Estimated by a model fitted to DFT

Q: What does estimated r²SCAN+rVV10 give for the ZrS(001)/Sr<sub>4</sub>P<sub>2</sub>O(001) interface (remark: this method failed a lab check: work of separation)?
A: The separation work is 0.4 J/m2.

Q: What does estimated r²SCAN+rVV10 give for the FeAl<sub>6</sub>(100)/CdZnTe<sub>2</sub>(100) [zincblende (110)] interface (remark: this method failed a lab check: work of separation)?
A: The separation work is 0.9 J/m2.

Q: What does estimated r²SCAN+rVV10 give for the KMgF<sub>3</sub>(110)/LaTaO<sub>4</sub>(001) interface?
A: The separation work is 1.1 J/m2.

Task: estimate the estimated r²SCAN+rVV10 result for Pm-3m NdB6(111) on R-3m MgAl2Se4(0001) (remark: this method failed a lab check: work of separation).
Answer: separation work 0.3 J/m2

Task: estimate the estimated r²SCAN+rVV10 result for P63mc GaN(11-20) on P21/m ZrSe3(001).
Answer: separation work 0.4 J/m2

Q: What does estimated r²SCAN+rVV10 give for the Tc(10-10)/RbNdSe<sub>2</sub>(0001) interface (remark: this method failed a lab check: work of separation)?
A: The separation work is 0.5 J/m2.

Task: estimate the estimated r²SCAN+rVV10 result for C2/m CuAl(10-1) on R-3m RbTmS2(10-11) (remark: this method failed a lab check: work of separation).
Answer: separation work 0.9 J/m2

Task: estimate the estimated r²SCAN+rVV10 result for the TaGe<sub>2</sub>(0001)/V<sub>2</sub>AlC(0001) interface.
Answer: separation work 5.4 J/m2

Q: What does estimated r²SCAN+rVV10 give for the Sc<sub>2</sub>C(0001)/Nb<sub>3</sub>S<sub>4</sub>(11-20) interface?
A: The separation work is 2.5 J/m2.

Q: What does estimated r²SCAN+rVV10 give for P-4m2 AlInP2(100) [zincblende (110)] on Pnma Sb2Se3(100)?
A: The separation work is 0.4 J/m2.

Q: What does estimated r²SCAN+rVV10 give for the WC(10-10)/TaN(10-10) (P-6m2) interface?
A: The separation work is 3.2 J/m2.

Q: What does estimated r²SCAN+rVV10 give for the NiGe(001)/HgIn(01-12) interface?
A: The separation work is 1.7 J/m2.

Q: What does estimated r²SCAN+rVV10 give for the BaZnO<sub>2</sub>(10-10)/MgBe<sub>2</sub>N<sub>2</sub>(10-11) interface?
A: The separation work is 1.2 J/m2.

Task: estimate the estimated r²SCAN+rVV10 result for TiAl-terminated Ti<sub>3</sub>AlC(111) covered by Bi(0001) (remark: this method has passed no lab check, and failed one on pairs that react).
Answer: ideal work of separation (W<sub>sep</sub>) 1.5 J/m2

Q: What does estimated r²SCAN+rVV10 give for PbO(001) covered by Mg(0001) (remark: this method failed a lab check: a work of adhesion's change between two substrates)?
A: The ideal work of separation (W<sub>sep</sub>) is 0.3 J/m2.

Task: estimate the estimated r²SCAN+rVV10 result for the TaIr<sub>3</sub>(100)/NiSb(0001) interface.
Answer: separation work 4.5 J/m2